Surrogate-model predictions

According to ML-predicted r2SCAN+rVV10, the interface between La (111) and Al<sub>2</sub>O<sub>3</sub> (100) (β-gallia type) (remark: this method failed a lab check: a work of adhesion's change between two substrates) has an ideal work of separation (W<sub>sep</sub>) of 0.66 J/m². At the ML-predicted r2SCAN+rVV10 level, Fd-3m Bi2Ru2O7(100) on Fd-3m YRh2(100) shows a separation work of 4.48 J/m². According to ML-predicted r2SCAN+rVV10, the Ti<sub>3</sub>AlC (100) [Pm-3m]/LiPd (0001) [P-6m2] interface has a separation work of 3.59 J/m². According to ML-predicted r2SCAN+rVV10, the InTe (100) [Fm-3m]/MoTe<sub>2</sub> (001) [P2<sub>1</sub>/m] interface has a separation work of 0.35 J/m². At the ML-predicted r2SCAN+rVV10 level, the ErAuSn (110) [F-43m]/AlF<sub>3</sub> (10-14) [R-3c] interface shows a separation work of 1.19 J/m². According to ML-predicted r2SCAN+rVV10, P213 FeSi(100) on P-4m2 CdZnTe2(001) [zincblende (100)] has a separation work of 1.53 J/m². At the ML-predicted r2SCAN+rVV10 level, I4/mmm Ca4Bi2O(001) on Fm-3m MgO(100) shows a separation work of 0.47 J/m². According to ML-predicted r2SCAN+rVV10, the Pd (111) [Fm-3m]/B<sub>6</sub>O (0001) [R-3m] interface (remark: this method failed a lab check: work of separation) has a separation work of 4.32 J/m². At the ML-predicted r2SCAN+rVV10 level, Fd-3m Ge(111) on P-31m SrSb2O6(11-20) shows a separation work of 1.63 J/m². According to ML-predicted r2SCAN+rVV10, the LaNi<sub>2</sub> (100) [Fd-3m]/PtGe (001) [Pnma] interface has a separation work of 2.97 J/m². At the ML-predicted r2SCAN+rVV10 level, the HgIn (10-14) [R-3m]/Ru (10-10) [P6<sub>3</sub>/mmc] interface shows a separation work of 2.82 J/m². At the ML-predicted r2SCAN+rVV10 level, the NbB<sub>2</sub> (0001) [P6/mmm]/FeP<sub>2</sub> (101) [Pnnm] interface (remark: this method failed a lab check: work of separation) shows a separation work of 4.61 J/m².